Estimated by a model fitted to DFT

hexagonal Nb$_{3}$Se$_{4}$(10$\bar{1}$0) on top of cubic ScF$_{3}$(110)
functional: surrogate r2SCAN+rVV10
remark: this method failed a lab check: work of separation
interfacial work of separation: 0.71 J/m²